Estimated by a model fitted to DFT

Crystal	Space group	System	Functional	Remark	Result
α-aluminum oxide	-	hafnium-yttrium pair (Hf_Al–Y_Al)	ML-predicted HSE06 hybrid DFT	-	binding energy (positive if they attract) (Fermi level at the conduction band's bottom) 0.9 eV
hafnia	Pca2₁	carbon-iron pair (C_O–Feᵢ)	ML-HSE06 hybrid DFT	shallow levels aren't counted	transition level above valence band (-2/-4) 5.74 eV
silicon	-	cobalt-copper pair (Coᵢ–Cuᵢ)	estimated HSE06 hybrid DFT	shallow levels aren't counted	transition level below conduction band (+2/+1) 0.59 eV
SiC	P63mc	As migration by the vacancy mechanism, 4H, on C's site, paired with a vacancy of C, charge +2	ML-r2SCAN meta-GGA	-	migration barrier 5.46 eV